Surrogate-model predictions for materials that may not exist (not calculations).

Calculations on the (001) face of orthorhombic La$_{2}$Fe$_{2}$InSi (lanthanum iron indium silicide) [#51] with ML-r2SCAN meta-GGA yield a surface formation energy of 0.66 J m-2.
Calculations on the lanthanum monoselenide (100)/PbTi$_{3}$O$_{7}$(100) interface with ML-r2SCAN+rVV10 (remark: this method failed a lab check) yield an interface separation energy of 1.35 J m-2.
Calculations on orthorhombic ScTe$_{5}$ (scandium telluride) [#63] with ML-r2SCAN+D4 yield a G-modulus of 8.7 GPa.
Calculations on the (111) face of cubic Mg$_{2}$Ge (magnesium germanide) [#225] with ML-r2SCAN meta-GGA yield an IP of 3.33 eV.
With ML-r2SCAN meta-GGA, we obtain for the (110) face of cubic intermetallic YMgNiCu [#216] a surface formation energy of 1.11 J m-2.
With ML-r2SCAN meta-GGA, we obtain for the (110) surface of Au2VSi [Fm-3m] a workfunction of 4.70 eV.
Calculations on the LaIr$_{5}$/indium phosphide (110) contact with ML-r2SCAN meta-GGA yield a specific interface energy γ$_{i}$ of -0.81 J m-2.
With ML-HSE06 hybrid DFT, we obtain for the point defect $\mathrm{N_{Te}}$ in monoclinic ordered Cd$_{0.5}$Zn$_{0.5}$Te [#8] (remark: further charges may be stable) a (0/−1) defect level above the top of the valence band of 0.05 eV.